Machine-learning estimates, not calculations

We ran ML-r2SCAN+rVV10 on cotunnite-type BaH<sub>2</sub>(001) with an orthorhombic ZrTe<sub>5</sub>(010) overlayer (remark: this method failed a lab check: work of separation) and found that its work of separation is 0.36 J m⁻².

We ran ML-r2SCAN+rVV10 on cubic GaAs(110) with a face-centered cubic Pt(100) overlayer (remark: this method failed a lab check: work of separation) and found that its work of separation is 3.14 J m⁻².

When rhombohedral MgAl<sub>2</sub>Se<sub>4</sub>(0001) with an orthorhombic YCuS<sub>2</sub>(001) overlayer is calculated with ML-r2SCAN+rVV10, the work of separation is 0.3 J m⁻².

We ran ML-r2SCAN+rVV10 on hexagonal WC(10-10) with an orthorhombic Pd<sub>7</sub>Se<sub>4</sub>(010) overlayer and found that its work of separation is 2.53 J m⁻².

When face-centered cubic Al(111) with a cubic CoAl(100) overlayer is calculated with ML-r2SCAN+rVV10, the work of separation is 5.73 J m⁻².

When orthorhombic Ca<sub>3</sub>GeO(121) with a monoclinic TiS<sub>3</sub>(10-1) overlayer is calculated with ML-r2SCAN+rVV10, the work of separation is 1.64 J m⁻².

When hexagonal NbN(10-10) with a delafossite PtCoO<sub>2</sub>(01-12) overlayer is calculated with ML-r2SCAN+rVV10, the work of separation is 2.37 J m⁻².

When hexagonal Sc<sub>2</sub>O<sub>2</sub>S(0001) with a tetragonal WSi<sub>2</sub>(101) overlayer is calculated with ML-r2SCAN+rVV10 (remark: this method failed a lab check: work of separation), the work of separation is 0.85 J m⁻².